# A fitted model's guesses

VCr₂Ba₄S₉ (space group P321, #150) | ML-DFT-r2SCAN | electron mass (in the ab plane) 14 m_e
RbGeVBr6 (space group P312) | ML-r2SCAN+U+rVV10 | electron mass (in the ab plane) 6 m_e
Ca₂BaBN₃ (space group P4/mmm, #123) | ML-DFT-r2SCAN | electron mass (in the ab plane) 0.5 m_e
ordered Cs₀.₅Rb₀.₅SnBi (space group P3m1, #156) | ML-r2SCAN+rVV10 | electron mass (in the ab plane) 0.13 m_e
SrK₂Br₄ (space group I4/mmm, #139) | ML-r2SCAN+rVV10 | electron mass (in the ab plane) 0.4 m_e
Fr2NbBr5Cl (space group I4mm) | ML-r2SCAN+rVV10 | electron mass (in the ab plane) 2.9 m_e
Dion–Jacobson layered perovskite Ta₃Sr₂RbO₁₀ | ML-DFT-r2SCAN | electron mass (in the ab plane) 0.3 m_e
Pd2SBr2 (space group I41/amd) | ML-r2SCAN+rVV10 | electron mass (in the ab plane) 1.3 m_e
Fr3Re2FCl10 (space group I4/mmm) | ML-r2SCAN+rVV10 | electron mass (in the ab plane) 14 m_e
GeP₂Se₆ (space group R3, #146) | ML-r2SCAN+rVV10 | electron mass (in the ab plane) 0.19 m_e
CuRa₂O₂Cl (space group R3̄m, #166) | ML-r2SCAN+rVV10 | electron mass (in the ab plane) 0.7 m_e
HoTaO4 (space group I41/a) | ML-DFT-r2SCAN | electron mass (in the ab plane) 2.2 m_e